These calculated values have been blurred a little, so none is exact

approximate HSE predicts that a chlorine–oxygen defect pair (Cl(O)–O(i)) in m-ZrO2 (remark: Cl_O–O_i(+3) has rearranged away from the named sites) has a transition level ε(3+/+) measured from the VBM of 1.06 eV.